Estimates from a network trained on simulations:

When Bi2O2(SO4) (space group No. 14) is calculated with ML-r2SCAN shifted to the HSE06 gap, the direct optical absorption onset E_onset at 1 μm⁻¹ is 5.01 eV.
We ran ML-r2SCAN shifted to the HSE06 gap on Mg3CaTiWO9 (space group No. 186) and found that its direct optical absorption onset E_onset at 1 μm⁻¹ is 4.86 eV.
We ran ML-r2SCAN+U shifted to the HSE06 gap on Ca2Ni2BiPdF14 (space group I-42m) and found that its direct optical absorption onset E_onset at 1 μm⁻¹ is 2.71 eV.
We ran ML-r2SCAN shifted to the HSE06 gap on RbHBrF (space group No. 46) and found that its direct optical absorption onset E_onset at 1 μm⁻¹ is 6.04 eV.